# Output of a DFT surrogate

formula & symmetry & system & theory & remark & E$_{vac}$ − E$_{VBM}$ [eV] \\
\hline
Ca$_2$AuGaO$_5$ & Pnma & (101)-oriented surface, from the bulk band edges & ML-r²SCAN+U & - & 5.10 \\
Cs$_2$AgNbS$_4$ & Fddd & (012)-oriented surface, from the bulk band edges & ML-HSE06 & - & 5.35 \\
HoWN$_3$ & P2$_1$/m & (10$\bar{3}$)-oriented surface, from the bulk band edges & ML-HSE06 & 4f levels left out & 5.91 \\
KAg2Cl3 & Cmcm & (010) surface, from the bulk band edges & ML-r²SCAN+rVV10 & - & 5.92 \\
Y$_2$SrRuO$_6$ & R$\bar{3}$ & (11$\bar{2}$3)-oriented surface, from the bulk band edges & ML-r2SCAN & - & 3.93 \\
silica & C2/c & (001)-oriented surface, from the bulk band edges & ML-r2SCAN & - & 9.69 \\
HgIn4P4S & I-4 & (110) surface, from the bulk band edges & ML-r2SCAN & - & 5.47 \\
YTiO3 & Cmc21 & (110) surface, from the bulk band edges & ML-r2SCAN & - & 2.91 \\
chromium pentafluoride & Pbcm & (110)-oriented surface, from the bulk band edges & ML-r²SCAN+U+rVV10 & - & 9.72 \\
tribarium silicate & I4/mcm & (100)-oriented surface, from the bulk band edges & ML-HSE06 & - & 3.12 \\
manganese(VI) oxide & Imm2 & (130)-oriented surface, from the bulk band edges & ML-r2SCAN & - & 7.87 \\
ScPdBi & F$\bar{4}$3m & (331)-oriented surface, from the bulk band edges & ML-HSE06 & - & 3.73 \\